amorphous CoNiZrMo (atomic ratio Co:Ni:Zr:Mo = 46:23:19:12) by ML-r2SCAN (remark: a learned potential made the glass; the modulus is about 15% above a fully relaxed glass's) → modulus of elasticity 131 GPa
TaSb2(10-1)/MgBr2(0001) interface by ML-r2SCAN+rVV10 (remark: this method failed a lab check) → work of interfacial separation 0.21 J m-2